# Machine-learning estimates for known or invented materials (not first-principles results)

Task: estimate the ML-r2SCAN with spin–orbit coupling result for GaCuS2 (space group No. 122).
Answer: valence-band spin splitting 0.09 meV